# Surrogate-model predictions

| Crystal | Space group | System | Method | Remark | Result |
|---|---|---|---|---|---|
| Zn3Rh2GeO8 | C2/m | - | ML-r²SCAN | - | net moment 0.00 μB/atom |
| HfVPd6 | P63/mmc | - | ML-r²SCAN | - | Debye temperature 353 K |
| In<sub>0.5625</sub>Ga<sub>0.4375</sub>P/InP heterojunction, (001) orientation, at the in-plane lattice constant of GaAs | - | - | ML-HSE06+SOC | - | predicted first layer's gap 1.9 eV |
| Ba<sub>2</sub>Au<sub>4</sub>In<sub>3</sub>Sn | P-4m2, no. 115 | - | ML-r²SCAN | - | absorption of a small sphere in water (700 to 1350 nm) 4.6 μm²/μm³ |
| La5Y3Sb8 | R-3m | - | ML-r²SCAN+rVV10 | - | elastic constant (C33) 94 GPa |
| Ni5ZnSb | P4/mmm | - | ML-r²SCAN | - | cohesive energy with spin-orbit coupling 3.9 eV/atom |
| LaPd2Cd4 | I4/mmm | - | ML-r²SCAN | - | Poisson ratio 0.35 |
| BaYAg2Sb4 | P4mm | - | ML-r²SCAN+rVV10 | - | interband ε2 (0.5 eV) 41 |
| CdSiAsP | I2<sub>1</sub>2<sub>1</sub>2<sub>1</sub>, no. 24 | In at the Cd position (In<sub>Cd</sub>), under the most favorable growth conditions for the defect | ML-r²SCAN with HSE06 band edges | further charges may be stable | formation energy with Fermi level at valence band top (charge -1) 3.1 eV |
| Tl<sub>2</sub>SiTe | I-42d, no. 122 | at a temperature of 300 K | ML-r²SCAN+rVV10 | - | median lifetime (heat carriers) 18 ps |
| hexagonal FeSn(0001) with a monoclinic Hf<sub>2</sub>Te(001) overlayer | - | - | ML-r²SCAN+rVV10 | - | contact potential -1.2 eV |
| TiMnRuSn | I-4m2, no. 119 | - | ML-r²SCAN | - | largest spin moment within a sphere 3.8 μB |